Task: estimate the ML-DFT-r2SCAN result for a neutral Ni vacancy in Zr5Ni3 [P63/mcm] (Ni-rich).
Answer: defect formation energy 1.68 eV

Q: What does ML-DFT-r2SCAN give for a neutral Pt monovacancy in P1 Pt3 [I-4] (Pt-rich)?
A: The defect formation energy is 0.53 eV.

Q: What does ML-DFT-r2SCAN give for a neutral Se vacancy in Tb4Se7 [P-4m2] (Se-rich)?
A: The defect formation energy is 0.86 eV.

Task: estimate the ML-DFT-r2SCAN result for a neutral Cr vacancy in Sc4Cr2Sn5 [Ibam] (Cr-rich).
Answer: defect formation energy 0.54 eV

Q: What does ML-DFT-r2SCAN give for a neutral Cu monovacancy in Al2 B2 Cu1 Ga1 [P-3m1] (Cu-rich)?
A: The defect formation energy is 0.32 eV.

Task: estimate the ML-r2SCAN+U result for a neutral O monovacancy in Cr1 K2 Na1 O4 [I-4] (O-rich).
Answer: defect formation energy 4.09 eV

Q: What does ML-DFT-r2SCAN give for a neutral O monovacancy in Cu3 Ni3 O16 V4 W2 [R32] (O-rich)?
A: The defect formation energy is 4.27 eV.

Q: What does ML-DFT-r2SCAN give for a neutral O monovacancy in C20H22CuO4 [P-1] (O-rich)?
A: The defect formation energy is 3.14 eV.

Q: What does ML-r2SCAN+rVV10 give for a neutral Te monovacancy in cadmium(II) telluride (CdTe) [P63mc] (Te-rich)?
A: The defect formation energy is 2.81 eV.

Task: estimate the ML-DFT-r2SCAN result for a neutral Sr monovacancy in Sr3 Te5 W1 [Pmmm] (Sr-rich).
Answer: defect formation energy 4.30 eV

Task: estimate the ML-DFT-r2SCAN result for a neutral O vacancy in Cd3CuO4 [Pmn21] (O-rich).
Answer: defect formation energy 1.96 eV

Task: estimate the ML-r2SCAN+rVV10 result for a neutral S monovacancy in Cr1 H1 S2 [Pnma] (S-rich).
Answer: defect formation energy 2.19 eV